Approximate values: calculated results with some random noise added.

Applied to Pnma MgB4(101) on Cmce Ba5Sb4(001), approximate r2SCAN+rVV10 with HSE06 band edges gives the valence band lineup (film measured from the substrate) as about 0.27 eV.
The binding energy (neutral pair from neutral constituents, isolated defects minus complex) that approximate HSE06 assigns to V_{Si}-Sc_{Si} in 4H-SiC (remark: Sc_Si–v_Si(0) can rearrange into a lower defect; the host may rearrange around Sc_Si–v_Si(0); Sc_Si–v_Si can rearrange into a lower defect; v_Si can rearrange into a lower defect) is about 0.6 eV.
According to approximate r2SCAN+rVV10 with HSE06 band edges, the conduction band lineup (top layer measured from the bottom layer) for the 2D heterostructure CdPSe3/arsenene equals about -0.29 eV.
The table lists the approximate r2SCAN+rVV10 with HSE06 band edges valence band lineup (film measured from the substrate) for a cubic CeO2(110)/tetragonal HgCdTe2(100) [zincblende (110)] heterostructure as -2.59 eV.
When V_{O}-F_{O} in hexagonal La2O3 (No. 164) is treated with approximate PBE0, the transition level ε(+3/+2) measured from the VBM is about 3.83 eV.
The entry for Sb migration by the interstitial mechanism in LiTaO3 (R3c, rhombohedral, charge +5) records the approximate HSE06 migration energy for two-dimensional diffusion in the (0 0 1) plane as 3.79 eV.
Estimated electron injection barrier shift for P_Si at the a-Ti0.50Si0.50/Si contact (plane 2, site 1, 4 Si neighbours, sample 1) (approximate HSE06 + SOC): -0.20 eV.
The predicted solute segregation energy ΔE_seg referenced to a bulk-like site in Si for Sn substituting for Ge or Si at the Si0.5Ge0.5/Si(110) heterointerface (sheet concentration of 0.6×10¹⁴ atoms/cm²) (remark: the alloy is an ordered stand-in), using approximate r2SCAN, is 0.02 eV.
Going by approximate HSE06, the E(solute at interface) − E(solute in bulk InP) for O incorporated on As or P sites at the In0.5Al0.5As/InP(001) heterojunction interface (sheet concentration of 1.43×10¹⁴ atoms/cm²) should be about -0.3 eV.
According to approximate HSE06, the binding energy (neutral pair from neutral constituents, isolated defects minus complex) for Ti_{Al}-La_{Al} in α-Al2O3 equals 0.1 eV.
Applied to vacancy-assisted diffusion of substitutional titanium on gallium sites in GaN (-2 charge state), approximate r2SCAN gives the Em (3D, upper bound) as 2.5 eV.
For the max. ETS over solute jumps of vacancy-assisted diffusion of substitutional boron on germanium sites in Ge (-2 charge state, unpaired electrons: 1) (remark: The search reached its limit of time before it had tried every likely hop, so a lower path is likelier than usual; At the lowest form or the saddle a carrier is only weakly bound, and spreads over much of the supercell), approximate HSE06 yields 1.87 eV.
For the energy of the lowest-lying structure found with net charge +2 and pair distance 4.97 Å, referenced to the closest pair for Si_{Sc}-Si_{Sc} in C-type Sc2O3, the approximate r2SCAN value is 0.59 eV.
Q: What is the approximate r2SCAN Em (3D, upper bound) for magnesium hopping between interstitial positions in monoclinic HfO2 (+2 charge state)? A: about 2.71 eV.
